Predictions of a model fitted to DFT for known or invented materials

Calculations on Hg3AsSe4Br (Pnma) with ML-HSE06 yield an electronic permittivity of 7.6.
Calculations on K2Li14Ti3O14 (Immm) with ML-r2SCAN yield an electronic permittivity of 3.1.
Calculations on AgC2O2 (P2_1/c) with ML-r2SCAN yield an electronic permittivity by r2SCAN of 4.3.
With ML-HSE06, we obtain for cubic Rb2KCrF6 an electronic permittivity of 2.1.